Machine-learning estimates, not calculations

Q: What does ML-predicted r2SCAN+rVV10 give for the cubic hafnium carbide (100)/monoclinic Pt5Se4(001) interface?
A: The work of separation is 1.36 J/m².

Task: estimate the ML-predicted r2SCAN+rVV10 result for the B-terminated scandium diboride (11−21) (aluminium diboride structure)/molybdenum(110) interface (remark: this method has passed no lab check, and failed one on pairs that react).
Answer: work of separation 4.9 J/m²